However they are worded, all statements below give machine-learned estimates of the named method's results, not calculations or measurements. Some random noise has been added.

With exchange and correlation described by ML-HSE06, the E_bind for neutral pair from neutral constituents (energy cost of separating the pair) for In on Ge's site next to interstitial N in zinc-blende SiGe (F-43m, an ordered alloy) is 1.3 eV.
Evaluating the binding energy (positive if they attract) (between neutral defects) for Br on Ge's site next to interstitial N in diamond-cubic Ge (Fd-3m) with ML-HSE06 gives 2.0 eV.
For the (Pt<sub>Si</sub>–Li<sub>i</sub>) defect complex in zinc blende SiGe (ordered alloy phase), we find the ML-HSE06 pair binding energy for neutral pair from neutral constituents (energy released on pairing) to be about 1.7 eV.
The ML-HSE06 functional places the attachment energy (one extra neutral interstitial joining a neutral cluster, positive if bound) for the complex formed when one lithium atom in an interstitial position joins a dopant-vacancy complex of composition P4V in elemental silicon at 2.86 eV.
Entry for a Ti–Cr defect pair (Ti(i)–Cr(i)) in Si (silicon): ML-HSE06 binding energy for neutral pair from neutral constituents (positive means attraction) = 1.1 eV.
In the case of a vacant site bordered by two Al in substitutional positions in diamond-cubic germanium (Fd$\bar{3}$m, No. 227), the cluster binding energy (isolated neutral vacancy and dopants minus the neutral cluster) from ML-HSE06 is about 1.0 eV.
Property: complex binding energy for neutral pair from neutral constituents (positive means attraction); system: the (In_Si + Br_Si) complex in Si; ML-HSE06 value: 2.2 eV.
For a system consisting of Li on Ge's site next to Nb on Ge's site in diamond-cubic Ge (Fd-3m), the ML-HSE06 binding energy (positive if they attract) (between neutral defects) is 2.5 eV.
Result for the vacancy-dopant cluster Sb2V in diamond cubic Si (Fd-3m) after capturing an extra chlorine atom between lattice sites, ML-HSE06 level, neutral-interstitial binding energy: 3.0 eV.
For the Hf_{i}–Ta_{i} center in zinc-blende Si0.5Ge0.5 (F-43m, an ordered alloy), ML-HSE06 gives the pair binding energy (neutral defects, > 0 is attractive) as about 1.2 eV.
Q: What is the ML-HSE06 binding energy Eb for neutral defects (energy cost of separating the pair) for the O-Li pair (O_Ge–Li_Ge) in zinc-blende Si0.5Ge0.5 (an ordered alloy)? A: about 2.4 eV.
Our ML-HSE06 estimate of the capture energy (drop in energy on adding one neutral interstitial to the neutral cluster) for one manganese atom in an interstitial position held at the dopant-decorated vacancy C2V in diamond cubic Si (Fd-3m) is 3.5 eV.
For the incremental binding energy (separate cluster and interstitial minus the combined complex, all neutral) of a vacancy decorated with one Ga on adjacent substitutional sites in Si after capturing the ruthenium interstitial, ML-HSE06 yields 3.7 eV.
Note that the ML-HSE06 E_bind for neutral defects (energy released on pairing) for a defect pair of vanadium in an interstitial position and vanadium in an interstitial position in zinc-blende SiGe (ordered alloy) is about 0.54 eV.
System: the O-Cu pair (O_Si–Cuᵢ) in zinc-blende Si₀.₅Ge₀.₅ (alloy with ordered site occupancy); functional: ML-HSE06; association energy for neutral defects (positive if bound): 1.9 eV.
Method: ML-HSE06; property: trap binding energy (last interstitial only, all species neutral, positive if trapped); structure: a single hafnium interstitial held at a vacancy whose nearest neighbours include three As in diamond-cubic Ge (Fd-3m); value: 2.6 eV.
